{"formula": "amorphous Zr–Fe–Sr (46 at.% Zr, 37 at.% Fe and 17 at.% Sr)", "xc": "ML-DFT (r2SCAN)", "remark": "a learned potential made the glass; the modulus is about 15% above a fully relaxed glass's", "E [GPa]": 45.2}
{"formula": "amorphous silicon boron oxynitride (Si0.6B0.4O0.9N0.6)", "xc": "ML-r2SCAN+rVV10", "remark": "a learned potential made the glass", "E [GPa]": 100}
{"formula": "amorphous barium niobium oxynitride (Ba0.6Nb0.4O1.483N0.078)", "xc": "ML-r2SCAN+rVV10", "remark": "a learned potential made the glass", "E [GPa]": 44.5}
{"formula": "amorphous In–Ge–Te (30 at.% In, 39 at.% Ge and 31 at.% Te)", "xc": "ML-r2SCAN+rVV10", "remark": "a learned potential made the glass", "E [GPa]": 41.0}
{"formula": "non-crystalline aluminum barium zirconium oxynitride (Ba/(Al+Ba+Zr) = 0.16, Zr/(Al+Ba+Zr) = 0.06, N/(N+O) = 0.43)", "xc": "ML-r2SCAN+rVV10", "remark": "a learned potential made the glass", "E [GPa]": 130}
{"formula": "amorphous TeTaOx (Te:Ta = 83:17)", "xc": "ML-r2SCAN+rVV10", "remark": "a learned potential made the glass", "E [GPa]": 52.7}
{"formula": "amorphous Sc–Fe (95 at.% Sc and 5 at.% Fe, density 2.399 g/cm³)", "xc": "ML-r2SCAN+rVV10", "remark": "a learned potential made the glass", "E [GPa]": 61}
{"formula": "amorphous Sn0.3Ta0.27In0.22Zn0.21Ox", "xc": "ML-r2SCAN+rVV10", "remark": "a learned potential made the glass", "E [GPa]": 109}
{"formula": "amorphous silicon boron zirconium oxynitride (Si0.86B0.07Zr0.07O1.264N0.467)", "xc": "ML-r2SCAN+rVV10", "remark": "a learned potential made the glass", "E [GPa]": 102}
{"formula": "amorphous Hf0.7Zr0.17Ba0.13Ox", "xc": "ML-r2SCAN+rVV10", "remark": "a learned potential made the glass", "E [GPa]": 121}
{"formula": "amorphous InMgWOx (In:Mg:W = 84:8:8)", "xc": "ML-r2SCAN+rVV10", "remark": "a learned potential made the glass", "E [GPa]": 103}
{"formula": "amorphous Ta–B–N (41 at.% Ta, 21 at.% B and 38 at.% N, density 2.112 g/cm³)", "xc": "ML-r2SCAN+rVV10", "remark": "a learned potential made the glass", "E [GPa]": 219}
{"formula": "amorphous In73Al16Co11 oxide", "xc": "ML-r2SCAN+rVV10", "remark": "a learned potential made the glass", "E [GPa]": 111}
{"formula": "amorphous hafnium gallium silicon oxynitride (Hf0.61Ga0.31Si0.08O1.296N0.366)", "xc": "ML-r2SCAN+rVV10", "remark": "a learned potential made the glass", "E [GPa]": 141}
{"formula": "amorphous Ge59Sb23Te13Se5", "xc": "ML-r2SCAN+rVV10", "remark": "a learned potential made the glass", "E [GPa]": 46.9}
{"formula": "amorphous aluminum hafnium zirconium oxynitride (Al0.39Hf0.33Zr0.28O1.119N0.457)", "xc": "ML-r2SCAN+rVV10", "remark": "a learned potential made the glass", "E [GPa]": 157}
{"formula": "amorphous boron yttrium oxynitride (B0.75Y0.25O0.371N0.753)", "xc": "ML-r2SCAN+rVV10", "remark": "a learned potential made the glass", "E [GPa]": 115}
{"formula": "amorphous Fe61P18Si21", "xc": "ML-DFT (r2SCAN)", "remark": "a learned potential made the glass; the modulus is about 15% above a fully relaxed glass's", "E [GPa]": 164}
{"formula": "amorphous silicon hafnium boron oxynitride (Si0.6Hf0.26B0.14O0.867N0.709)", "xc": "ML-r2SCAN+rVV10", "remark": "a learned potential made the glass", "E [GPa]": 129}
{"formula": "amorphous Zr0.46Sn0.36W0.18Ox", "xc": "ML-r2SCAN+rVV10", "remark": "a learned potential made the glass", "E [GPa]": 108}
{"formula": "amorphous HfZrTaOx (Hf:Zr:Ta = 88:7:5)", "xc": "ML-r2SCAN+rVV10", "remark": "a learned potential made the glass", "E [GPa]": 149}
{"formula": "amorphous Si–Te–S (43 at.% Si, 30 at.% Te and 27 at.% S)", "xc": "ML-r2SCAN+rVV10", "remark": "a learned potential made the glass", "E [GPa]": 23.2}
{"formula": "amorphous Zn0.45La0.38W0.17Ox", "xc": "ML-r2SCAN+rVV10", "remark": "a learned potential made the glass", "E [GPa]": 75}
{"formula": "amorphous C49H51 at 1.738 g/cm³", "xc": "ML-r2SCAN+rVV10", "remark": "a learned potential made the glass", "E [GPa]": 95}